At the ML-r²SCAN+D3 level, amorphous Si29Te71 (remark: a learned potential made the glass) shows an estimated electronic band gap ignoring tail states of 1.33 eV.
At the ML-r²SCAN+D3 level, amorphous Ge16Si14Sb18Se52 (remark: a learned potential made the glass) shows an estimated electronic band gap ignoring tail states of 1.55 eV.